Output of a DFT surrogate for known or invented materials.

[ML-r²SCAN] Na3YbCO9(110) surface in C2/c: ionization potential = 5.7 eV
[ML-r2SCAN+rVV10] PbIBr in Pnma, (101) surface: ionization potential = 6.6 eV
[ML-r2SCAN+rVV10] C8H20N6NiS2(001) surface in P-1: ionization potential = 4.1 eV
[ML-r²SCAN] Gd3AsO7 in Cmcm, (011) surface: ionization potential = 6.1 eV
[ML-r2SCAN+rVV10] Ra2MgSi2O7 in C2/c, (110) surface: ionization potential = 5.8 eV
[ML-r²SCAN] CaZn2N2 in P-3m1, (01-11) surface: ionization potential = 3.3 eV
[ML-r2SCAN+rVV10] Ag2Pb2US6(10-1) surface in C2/m: ionization potential = 5.4 eV
[ML-r²SCAN] Mg2Pr2O5(141) surface in Pnma (remark: 4f levels left out): ionization potential = 5.2 eV
[ML-r²SCAN] Mg25Al2O28 in R-3m, (10-14) surface: ionization potential = 4.9 eV
[ML-r2SCAN+U+rVV10] BiHAsO3·H2O(010) surface in Cc: ionization potential = 6.3 eV
[ML-r²SCAN] Mg2RuH4(111) surface in C2/m: ionization potential = 3.7 eV
[ML-r²SCAN] defect chalcopyrite MgGa2Se4(100) surface: ionization potential = 6.1 eV